HfPd$_{4}$Ta$_{3}$ in P4/mmm by ML-r2SCAN → density of states at the Fermi level 0.67 per eV per atom
Ca6Pr2Fe5O18 in Pbcm by ML-r2SCAN+U shifted to the HSE06 gap → 589 nm absorption coefficient due to k-conserving transitions 15.1 per μm